Machine-learning estimates, not calculations

With surrogate HSE06, we obtain for interstitial Co next to Nb substituting for Mg in MgO (remark: shallow levels aren't counted) a (-/2-) defect level below the bottom of the conduction band of 0.09 eV.
Calculations on Re substituting for Hf next to Al substituting for Hf in HfO2 (space group Pca2_1, orthorhombic) with estimated HSE06 (remark: shallow levels aren't counted) yield a (3-/4-) defect level below the bottom of the conduction band of 0.77 eV.
With ML-HSE06, we obtain for Sn on Si's site next to a vacancy of Si in α-quartz SiO2 (space group P3221) (remark: shallow levels aren't counted) a (0/-) defect level below the bottom of the conduction band of 4.59 eV.
With ML-HSE06, we obtain for interstitial Fe next to interstitial H in wurtzite AlN (space group P63mc) (remark: shallow levels aren't counted) a (2+/+) defect level below the bottom of the conduction band of 3.39 eV.
Calculations on W on Hf's site next to Zn on Hf's site in HfZrO4 (space group Pc) (an ordered alloy) with estimated HSE06 (remark: shallow levels aren't counted) yield a (4+/3+) defect level below the bottom of the conduction band of 5.43 eV.
Calculations on interstitial Mn next to Ge substituting for Si in 4H-SiC with ML-HSE06 (remark: shallow levels aren't counted) yield a (+/0) defect level below the bottom of the conduction band of 1.1 eV.